ML-DFT-r2SCAN predicts that CsLi₂InS₃ (cesium lithium indium sulfide) in Pnma, orthorhombic has a polaronic electron mass of 0.62 m_0.